Estimated by a model fitted to DFT

Crystal & Theory & Remark & Work of separation [J/m^2] \\
\hline
K$_{2}$Pt(110) [Fm-3m]/gadolinium aluminate (001) [Pnma] interface & surrogate r2SCAN+rVV10 & - & 0.9 \\
gold(111) [Fm-3m]/PtGeSe(010) [Pca2$_{1}$] interface & surrogate r2SCAN+rVV10 & this method failed a lab check: work of separation & 1.11 \\